Properties predicted by machine learning for possibly hypothetical materials (not first-principles results)

Calculations on a-Si0.77Ga0.23Ox with ML-r2SCAN with HSE06's shift (remark: a learned potential made the glass; this method failed a lab check) yield a predicted E_g (Tauc) of 5.37 eV. With ML-r2SCAN with HSE06's shift, we obtain for amorphous boron aluminum oxynitride (B0.53Al0.47O1.072N0.285) (remark: a learned potential made the glass; this method failed a lab check) a predicted E_g (Tauc) of 5.57 eV. Calculations on amorphous hafnium silicon strontium oxynitride (Hf0.54Si0.35Sr0.11O0.548N0.895) with ML-r2SCAN with HSE06's shift (remark: a learned potential made the glass; this method failed a lab check) yield a predicted E_g (Tauc) of 3.49 eV. Calculations on a-B0.45Si0.24Al0.16P0.15Ox with ML-r2SCAN with HSE06's shift (remark: a learned potential made the glass; this method failed a lab check) yield a predicted E_g (Tauc) of 7.65 eV. Calculations on amorphous Ti8Sb9Zr59Se24 with ML-r2SCAN with HSE06's shift (remark: a learned potential made the glass; this method failed a lab check) yield a predicted E_g (Tauc) of 2.66 eV. With ML-r2SCAN with HSE06's shift, we obtain for amorphous As34Hf63Se3 (remark: a learned potential made the glass; this method failed a lab check) a predicted E_g (Tauc) of 2.76 eV. With ML-r2SCAN with HSE06's shift, we obtain for amorphous Ge96Nb4 oxynitride with 83% N (remark: a learned potential made the glass; this method failed a lab check) a predicted E_g (Tauc) of 3.00 eV. With ML-r2SCAN with HSE06's shift, we obtain for a-Pb0.49Hf0.28Sn0.23Ox (remark: a learned potential made the glass; this method failed a lab check) a predicted E_g (Tauc) of 3.03 eV. Calculations on amorphous zinc silicon oxynitride (Zn0.64Si0.36O1.006N0.236) with ML-r2SCAN with HSE06's shift (remark: a learned potential made the glass; this method failed a lab check) yield a predicted E_g (Tauc) of 3.34 eV. With ML-r2SCAN with HSE06's shift, we obtain for a-Te0.62Sb0.34Ge0.04 (remark: a learned potential made the glass; this method failed a lab check) a predicted E_g (Tauc) of 0.65 eV. Calculations on a-La0.48Hf0.27Al0.25Ox with ML-r2SCAN with HSE06's shift (remark: a learned potential made the glass; this method failed a lab check) yield a predicted E_g (Tauc) of 5.54 eV. Calculations on amorphous P65Ni26Ge9 oxide with ML-r2SCAN with HSE06's shift (remark: a learned potential made the glass; this method failed a lab check) yield a predicted E_g (Tauc) of 5.58 eV. Calculations on a-Se0.45Ge0.26As0.2Te0.09 with ML-r2SCAN with HSE06's shift (remark: a learned potential made the glass; this method failed a lab check) yield a predicted E_g (Tauc) of 1.16 eV. Calculations on a-Se0.36Si0.29Ge0.24As0.11 with ML-r2SCAN with HSE06's shift (remark: a learned potential made the glass; this method failed a lab check) yield a predicted E_g (Tauc) of 1.15 eV. With ML-r2SCAN with HSE06's shift, we obtain for a-Pb0.8La0.2Ox (remark: a learned potential made the glass; this method failed a lab check) a predicted E_g (Tauc) of 2.58 eV. With ML-r2SCAN with HSE06's shift, we obtain for amorphous Si52Y31Al11La6 oxide (remark: a learned potential made the glass; this method failed a lab check) a predicted E_g (Tauc) of 6.45 eV. With ML-r2SCAN with HSE06's shift, we obtain for amorphous Ge47As16Te31Sb6 (remark: a learned potential made the glass; this method failed a lab check) a predicted E_g (Tauc) of 0.34 eV. Calculations on amorphous lanthanum phosphorus oxynitride (La0.63P0.37O1.225N0.43) with ML-r2SCAN with HSE06's shift (remark: a learned potential made the glass; this method failed a lab check) yield a predicted E_g (Tauc) of 4.21 eV. With ML-r2SCAN with HSE06's shift, we obtain for a-Ti0.42Mg0.33W0.25Ox (remark: a learned potential made the glass; this method failed a lab check) a predicted E_g (Tauc) of 4.17 eV. Calculations on a-Se0.49Te0.21Sn0.17As0.13 with ML-r2SCAN with HSE06's shift (remark: a learned potential made the glass; this method failed a lab check) yield a predicted E_g (Tauc) of 0.90 eV. Calculations on a-S0.47Ge0.32Se0.14Sb0.07 with ML-r2SCAN with HSE06's shift (remark: a learned potential made the glass; this method failed a lab check) yield a predicted E_g (Tauc) of 1.79 eV. Calculations on a-HfGeSiOx (Hf:Ge:Si = 78:11:11) with ML-r2SCAN with HSE06's shift (remark: a learned potential made the glass; this method failed a lab check) yield a predicted E_g (Tauc) of 5.49 eV. Calculations on amorphous lutetium tungsten oxynitride (Lu0.56W0.44O2.002N0.105) with ML-r2SCAN with HSE06's shift (remark: a learned potential made the glass; this method failed a lab check) yield a predicted E_g (Tauc) of 4.09 eV. Calculations on a-Ti0.54Ta0.39Ba0.07Ox with ML-r2SCAN with HSE06's shift (remark: a learned potential made the glass; this method failed a lab check) yield a predicted E_g (Tauc) of 4.21 eV.